Surrogate-model predictions:

crystal & functional & remark & work of separation [J/m^2] \\
\hline
Fm-3m ScB12(100)/Cmc21 WP2(021) & ML-r2SCAN+rVV10 & this method failed a lab check & 2.4 \\
I41/a SrWO4(001)/Pnma Sb2S3(100) & ML-r2SCAN+rVV10 & this method failed a lab check & 0.3 \\
P42/mnm MoO2(101) on Fm-3m MgO(100) & ML-r2SCAN+rVV10 & this method failed a lab check & 1.7 \\
Fd-3m LuIr2(111)/C2/m NbAs2(001), fit 3 & ML-r2SCAN+rVV10 & this method failed a lab check & 4.0 \\
I41/a BaWO4(112)/P6/mmm Li3N(10-10) & ML-r2SCAN+rVV10 & this method failed a lab check & 0.8 \\
Fd-3m TiW(110) [bcc (110)]/P21/m MoTe2(001) & ML-r2SCAN+rVV10 & this method failed a lab check & 1.8 \\
F-43m ScAuSn(100) on P-6m2 WC(10-10), fit 3 & ML-r2SCAN+rVV10 & this method failed a lab check & 2.6 \\
P6422 TaSi2(0001) on I-42m Zr3GeO8(001) & ML-r2SCAN+rVV10 & this method failed a lab check & 1.9 \\
F-43m AlP(110)/P21/c As2Se3(010) & ML-r2SCAN+rVV10 & this method failed a lab check & 0.4 \\
Ibam SiS2(010) on Fm-3m Li3Sb(110) & ML-r2SCAN+rVV10 & this method failed a lab check & 0.2 \\
Fd-3m LaRh2(111)/Fd-3m ZnGa2O4(111) & ML-r2SCAN+rVV10 & this method failed a lab check & 3.7 \\
R-3m NaHF2(01-12) on P4mm PbTiO3(100) & ML-r2SCAN+rVV10 & this method failed a lab check & 0.8 \\